ML estimates for possibly hypothetical materials (not calculations):

Crystal; Method; Remark; Formation energy per atom [eV atom⁻¹]
amorphous iron-titanium-boron (58 at.% Fe, 29 at.% Ti and 13 at.% B); ML-DFT (r2SCAN); a learned potential made the glass; -0.05
melt-quenched amorphous indium-nitrogen (22 at.% In and 78 at.% N, density 2.895 g/cm³); ML-r²SCAN+rVV10; a learned potential made the glass; 0.20
melt-quenched amorphous Hf₁₉Ta₉.₁Mg₆.₈Si₃O₃₉.₁N₂₃; ML-r²SCAN+rVV10; a learned potential made the glass; -2.65
amorphous Zn52Si36Sn12 oxide; ML-r²SCAN+rVV10; a learned potential made the glass; -2.19